Surrogate-model predictions

wurtzite AlN in P6$_3$mc, defect pair of Li replacing Al and P replacing N ($\mathrm{Li_{Al}}$–$\mathrm{P_{N}}$)
functional: ML-predicted HSE06
pairing energy for $\mathrm{Li_{Al}}^{+1}$ + $\mathrm{P_{N}}^{+2}$ ⇌ ($\mathrm{Li_{Al}}$-$\mathrm{P_{N}}$)$^{+3}$ (energy released on pairing): 5.15 eV

ferroelectric orthorhombic HfO$_2$, defect pair of Be replacing Hf and Si replacing Hf ($\mathrm{Be_{Hf}}$–$\mathrm{Si_{Hf}}$)
functional: ML-estimated HSE06
pairing energy for $\mathrm{Be_{Hf}}^{-2}$ + $\mathrm{Si_{Hf}}^{-2}$ ⇌ ($\mathrm{Be_{Hf}}$-$\mathrm{Si_{Hf}}$)$^{-4}$ (energy released on pairing): 0.1 eV

alpha-quartz SiO2 in P3221, interstitial F next to interstitial Fe
functional: ML-predicted HSE06
pairing energy for $\mathrm{F_{i}}^{0}$ + $\mathrm{Fe_{i}}^{+1}$ ⇌ ($\mathrm{F_{i}}$-$\mathrm{Fe_{i}}$)$^{+1}$ (energy released on pairing): 2.33 eV

wurtzite ZnO in P63mc, Cl on O's site next to Mg on Zn's site
functional: estimated HSE06
pairing energy for neutral pair from neutral constituents (energy released on pairing): -0.11 eV

beta-Ga$_2$O$_3$ in C2/m, defect pair of B replacing Ga and Zn replacing Ga ($\mathrm{B_{Ga}}$–$\mathrm{Zn_{Ga}}$)
functional: surrogate HSE06
pairing energy for neutral pair from neutral constituents (energy released on pairing): 0.44 eV

3C-SiC in F-43m, interstitial Cr next to interstitial F
functional: surrogate HSE06
pairing energy for $\mathrm{Cr_{i}}^{+1}$ + $\mathrm{F_{i}}^{+1}$ ⇌ ($\mathrm{Cr_{i}}$-$\mathrm{F_{i}}$)$^{+2}$ (energy released on pairing): 1.51 eV

2H-WSe$_2$, defect pair of Ta replacing W and an O interstitial ($\mathrm{Ta_{W}}$–$\mathrm{O_{i}}$)
functional: ML-HSE06
pairing energy for E$_F$ = E$_v$ + E$_g$/2 (energy released on pairing): 0.22 eV

θ-Al$_2$O$_3$, interstitial Ge diffusion, q=-2
functional: ML-r²SCAN
migration barrier: 0.75 eV

rock-salt MgO, defect pair of Mn replacing Mg and N replacing O ($\mathrm{Mn_{Mg}}$–$\mathrm{N_{O}}$)
functional: ML-estimated HSE06
pairing energy for $\mathrm{Mn_{Mg}}^{+2}$ + $\mathrm{N_{O}}^{0}$ ⇌ ($\mathrm{Mn_{Mg}}$-$\mathrm{N_{O}}$)$^{+2}$ (energy released on pairing): 1.26 eV

β-Si$_3$N$_4$, defect pair of As replacing N and Zr replacing Si ($\mathrm{As_{N}}$–$\mathrm{Zr_{Si}}$)
functional: ML-predicted HSE06
pairing energy for neutral pair from neutral constituents (energy released on pairing): -0.04 eV

molybdenite (MoS$_2$) in P6$_3$/mmc, defect pair of Sb replacing Mo and a Co interstitial ($\mathrm{Sb_{Mo}}$–$\mathrm{Co_{i}}$)
functional: ML-estimated HSE06
pairing energy for neutral pair from neutral constituents (energy released on pairing): 1.7 eV

rutile (TiO$_2$), defect pair of Mg replacing Ti and a Be interstitial ($\mathrm{Mg_{Ti}}$–$\mathrm{Be_{i}}$)
functional: ML-predicted HSE06
remark: shallow levels aren't counted
trap level E$_t$ − E$_v$ (+2/0): 0.37 eV

CuAu-I ordered InGaAs$_2$ in P-4m2, defect pair of Al replacing Ga and a N interstitial ($\mathrm{Al_{Ga}}$–$\mathrm{N_{i}}$), long-range-ordered alloy
functional: ML-HSE06
remark: shallow levels aren't counted
trap level E$_t$ − E$_v$ (+1/0): 0.25 eV

rhombohedral LaAlO$_3$, defect pair of In replacing La and an Al-site vacancy ($\mathrm{In_{La}}$–$\mathrm{V_{Al}}$)
functional: estimated HSE06
pairing energy for $\mathrm{In_{La}}^{0}$ + $\mathrm{V_{Al}}^{-3}$ ⇌ ($\mathrm{In_{La}}$-$\mathrm{V_{Al}}$)$^{-3}$ (energy released on pairing): 0.23 eV

α-quartz GeO$_2$, interstitial Mn diffusion, q=+1
functional: ML-predicted r²SCAN
migration barrier: 0.27 eV

bixbyite In$_2$O$_3$, defect pair of Mo replacing In and Ta replacing In ($\mathrm{Mo_{In}}$–$\mathrm{Ta_{In}}$)
functional: ML-HSE06
remark: shallow levels aren't counted
trap level E$_t$ − E$_v$ (+4/+3): 1.65 eV

Ge-I, defect pair of a substitutional Al atom and a substitutional Zn atom ($\mathrm{Al_{Ge}}$–$\mathrm{Zn_{Ge}}$)
functional: estimated HSE06
pairing energy for neutral pair from neutral constituents (energy released on pairing): -0.13 eV

zinc-blende GaAs in F-43m, defect pair of Cl replacing As and Si replacing Ga ($\mathrm{Cl_{As}}$–$\mathrm{Si_{Ga}}$)
functional: estimated HSE06
remark: shallow levels aren't counted
trap level E$_t$ − E$_v$ (+1/-1): 1.23 eV

Si-I, defect pair of a Cr interstitial and a Mn interstitial ($\mathrm{Cr_{i}}$–$\mathrm{Mn_{i}}$)
functional: ML-predicted HSE06
pairing energy for E$_F$ = E$_v$ + E$_g$/2 (energy released on pairing): 0.55 eV

h-BN in P6$_3$/mmc, defect pair of Be replacing B and Zr replacing B ($\mathrm{Be_{B}}$–$\mathrm{Zr_{B}}$)
functional: estimated HSE06
remark: shallow levels aren't counted
trap depth E$_c$ − E$_t$ (+1/0): 5.19 eV

HfZrO$_4$ in Pc, defect pair of Ta replacing Hf and Ta replacing Hf ($\mathrm{Ta_{Hf}}$–$\mathrm{Ta_{Hf}}$), long-range-ordered alloy
functional: ML-estimated HSE06
pairing energy for neutral pair from neutral constituents (energy released on pairing): 0.23 eV

orthorhombic YF$_3$, interstitial N diffusion, q=-1
functional: ML-r²SCAN
migration barrier: 0.81 eV

cubic diamond (C), defect pair of a substitutional Ge atom and a substitutional Pt atom ($\mathrm{Ge_{C}}$–$\mathrm{Pt_{C}}$)
functional: ML-HSE06
remark: shallow levels aren't counted
trap level E$_t$ − E$_v$ (-1/-2): 4.39 eV

tungstenite (WS$_2$) in P6$_3$/mmc, defect pair of F replacing S and a Li interstitial ($\mathrm{F_{S}}$–$\mathrm{Li_{i}}$)
functional: ML-predicted HSE06
pairing energy for $\mathrm{F_{S}}^{0}$ + $\mathrm{Li_{i}}^{+1}$ ⇌ ($\mathrm{F_{S}}$-$\mathrm{Li_{i}}$)$^{+1}$ (energy released on pairing): 0.07 eV

hexagonal La$_2$O$_3$, defect pair of an O-site vacancy and a K interstitial ($\mathrm{V_{O}}$–$\mathrm{K_{i}}$)
functional: ML-predicted HSE06
remark: shallow levels aren't counted
trap level E$_t$ − E$_v$ (-2/-3): 5.31 eV

rutile SnO$_2$, defect pair of Mo replacing Sn and Sb replacing Sn ($\mathrm{Mo_{Sn}}$–$\mathrm{Sb_{Sn}}$)
functional: ML-predicted HSE06
pairing energy for n-type limit, E$_F$ = E$_c$ (energy released on pairing): 0.05 eV

cubic Y$_2$O$_3$ in Ia-3, defect pair of As replacing Y and C replacing O ($\mathrm{As_{Y}}$–$\mathrm{C_{O}}$)
functional: estimated HSE06
pairing energy for $\mathrm{As_{Y}}^{0}$ + $\mathrm{C_{O}}^{-1}$ ⇌ ($\mathrm{As_{Y}}$-$\mathrm{C_{O}}$)$^{-1}$ (energy released on pairing): 2.36 eV

monoclinic ZrO$_2$, defect pair of an O-site vacancy and a Ni interstitial ($\mathrm{V_{O}}$–$\mathrm{Ni_{i}}$)
functional: ML-HSE06
pairing energy for $\mathrm{V_{O}}^{+1}$ + $\mathrm{Ni_{i}}^{0}$ ⇌ ($\mathrm{V_{O}}$-$\mathrm{Ni_{i}}$)$^{+1}$ (energy released on pairing): 0.89 eV

zinc-blende SiGe in F-43m, As on Ge's site next to interstitial vanadium (V, which isn't a vacancy), an ordered alloy
functional: ML-HSE06
pairing energy for $\mathrm{As_{Ge}}^{+1}$ + $\mathrm{vanadium_{i}}^{+1}$ ⇌ ($\mathrm{As_{Ge}}$-$\mathrm{vanadium_{i}}$)$^{+2}$ (energy released on pairing): -0.17 eV

zinc-blende InP in F-43m, Zn on In's site next to interstitial vanadium (V, which isn't a vacancy)
functional: surrogate HSE06
pairing energy for p-type limit, E$_F$ = E$_v$ (energy released on pairing): 1.32 eV

zinc-blende ZnSe in F-43m, defect pair of Si replacing Se and a Cu interstitial ($\mathrm{Si_{Se}}$–$\mathrm{Cu_{i}}$)
functional: ML-HSE06
pairing energy for p-type limit, E$_F$ = E$_v$ (energy released on pairing): 0.24 eV